## melt-quenched amorphous In–Al–Ge–O (15.6 at.% In, 12.5 at.% Al, 9.9 at.% Ge and 62 at.% O)
ML-r2SCAN+rVV10 results
remark: a learned potential made the glass
elastic modulus: 108 GPa

## a-NiTa (atomic ratio Ni:Ta = 76:24)
ML-r²SCAN results
remark: a learned potential made the glass; the modulus is about 15% above a fully relaxed glass's
elastic modulus: 144 GPa

## melt-quenched amorphous N:H (72 at.% N and 28 at.% H, 1.960 g/cc)
ML-r2SCAN+rVV10 results
remark: a learned potential made the glass
elastic modulus: 80 GPa

## amorphous Ge31As10Se46Te13
ML-r2SCAN+rVV10 results
remark: a learned potential made the glass
elastic modulus: 20.0 GPa

## amorphous Sb56Zn27Ge10Sn7 oxide
ML-r2SCAN+rVV10 results
remark: a learned potential made the glass
elastic modulus: 92 GPa

## amorphous Co73B21Zr6
ML-r²SCAN results
remark: a learned potential made the glass; the modulus is about 15% above a fully relaxed glass's
elastic modulus: 176 GPa

## amorphous Al34Co33Ba33 oxynitride with 19% N
ML-r2SCAN+rVV10 results
remark: a learned potential made the glass
elastic modulus: 66 GPa

## melt-quenched amorphous Lu–La–Ti–O (34.1 at.% Lu, 3.6 at.% La, 2 at.% Ti and 60.4 at.% O)
ML-r2SCAN+rVV10 results
remark: a learned potential made the glass
elastic modulus: 115 GPa